Estimated by a model fitted to DFT

According to ML-estimated r2SCAN+rVV10, cubic PdCu$_{3}$(110) on a bct In(110) substrate has a work of separation of 2.7 J m-2.
According to ML-estimated r2SCAN+rVV10, orthorhombic FeAl$_{3}$Si$_{2}$(001) on a CrB-type NiB(010) substrate has a work of separation of 3.3 J m-2.
According to ML-estimated r2SCAN+rVV10, the interface between Be(0001) and BaO(001) (remark: this method failed a lab check: a work of adhesion's change between two substrates) has a work of separation of 0.7 J m-2.
At the ML-estimated r2SCAN+rVV10 level, I41/amd Sn(100) on P-3m1 BaMg2P2(10-11) (remark: this method failed a lab check: work of separation) shows a work of separation of 0.7 J m-2.
According to ML-estimated r2SCAN+rVV10, the interface between Au(111) and NbB(111) (remark: this method has passed no lab check, and failed one on pairs that react) has a work of separation of 2.9 J m-2.
According to ML-estimated r2SCAN+rVV10, tetragonal CuAlSe$_{2}$(110) on a cubic RbHgF$_{3}$(110) substrate has a work of separation of 1.4 J m-2.
At the ML-estimated r2SCAN+rVV10 level, R-3m Pt3Te4(0001) on C2/m TaAs2(20-1) shows a work of separation of 0.7 J m-2.
According to ML-estimated r2SCAN+rVV10, tetragonal Rb$_{2}$HgO$_{2}$(001) on an orthorhombic Sr$_{2}$Sn(001) substrate has a work of separation of 0.5 J m-2.